Values estimated by a neural network (not simulated directly)

When Ba2MgO2I2 [I4/mmm] is calculated with ML-hybrid DFT (HSE06), the optical permittivity ε<sub>opt</sub> is 3.94.
We ran ML-DFT (r2SCAN) on KO<sub>6</sub>ScTi<sub>2</sub> [C2/c] and found that its effective mass of a hole (m*<sub>h</sub>) is 4.0 m_e.